Machine-learning estimates, not calculations

{"compound": "F-43m GaP(111)A on P63/mmc BN(0001)", "method": "surrogate r2SCAN+rVV10", "work of interfacial separation [J m⁻²]": 0.4}
{"compound": "BaAg5(0001) covered by PrB6(111)", "method": "surrogate r2SCAN+rVV10", "work of interfacial separation [J m⁻²]": 1.6}
{"compound": "CaWO4(001) covered by Nb3Sn(100)", "method": "surrogate r2SCAN+rVV10", "remark": "this method failed a lab check: work of separation", "work of interfacial separation [J m⁻²]": 1.7}
{"compound": "HoAuSn(110) covered by PdSi(111)", "method": "surrogate r2SCAN+rVV10", "remark": "this method failed a lab check: work of separation", "work of interfacial separation [J m⁻²]": 2.3}
{"compound": "BiI3(0001) covered by Cs2PbCl6(111)", "method": "surrogate r2SCAN+rVV10", "work of interfacial separation [J m⁻²]": 0.2}
{"compound": "NbAs2(20-1) covered by PtAl(100)", "method": "surrogate r2SCAN+rVV10", "work of interfacial separation [J m⁻²]": 2.1}
{"compound": "R-3m Sb2Te3(0001) on Pnma GeSe(001)", "method": "surrogate r2SCAN+rVV10", "work of interfacial separation [J m⁻²]": 0.2}
{"compound": "SrF2(111) covered by AlGaN2(010) [wurtzite (10-10)]", "method": "surrogate r2SCAN+rVV10", "work of interfacial separation [J m⁻²]": 0.7}
{"compound": "NaCl(100) covered by cubic CdSe(100)", "method": "surrogate r2SCAN+rVV10", "work of interfacial separation [J m⁻²]": 0.3}
{"compound": "KMgH3(110) covered by HfGeTe4(010)", "method": "surrogate r2SCAN+rVV10", "work of interfacial separation [J m⁻²]": 0.5}
{"compound": "NiAl(110) on Sr2TiO4(001) (K2NiF4 structure)", "method": "surrogate r2SCAN+rVV10", "remark": "this method failed a lab check: a work of adhesion's change between two substrates", "work of separation (WoS) [J m⁻²]": 1}
{"compound": "SrHfO3(001) covered by Pb2ZrTiO6(100) [perovskite (110)]", "method": "surrogate r2SCAN+rVV10", "work of interfacial separation [J m⁻²]": 2.7}
{"compound": "La2O2S(0001) covered by Cr3C(010)", "method": "surrogate r2SCAN+rVV10", "remark": "this method failed a lab check: work of separation", "work of interfacial separation [J m⁻²]": 2.2}
{"compound": "Cu(001) on Si3N4(10−10) (α-silicon nitride structure)", "method": "surrogate r2SCAN+rVV10", "remark": "this method failed its lab check", "work of separation (WoS) [J m⁻²]": 2.3}
{"compound": "RuAl(111) covered by TiB2(10-11)", "method": "surrogate r2SCAN+rVV10", "work of interfacial separation [J m⁻²]": 4.4}
{"compound": "TaTe2(20-1) covered by Co2Si(001)", "method": "surrogate r2SCAN+rVV10", "work of interfacial separation [J m⁻²]": 1.2}